Estimates for ideal, clean interfaces

| Formula | Theory | Remark | Work per unit area to separate the interface into two free surfaces [J/m^2] |
|---|---|---|---|
| Fm-3m Cu(111) on P42/mnm MoO2(101) | ML-r²SCAN+rVV10 | - | 1.7 |
| film of orthorhombic NiSi(111) on hexagonal MoSe₂(0001) | ML-r²SCAN+rVV10 | this method failed a lab check: work of separation | 1.1 |
| film of cubic InP(111)A on cubic GeTe(111) | ML-r²SCAN+rVV10 | - | 1 |
| Fd-3m C(100) on F-43m ScAuSn(100) | ML-r²SCAN+rVV10 | - | 2.5 |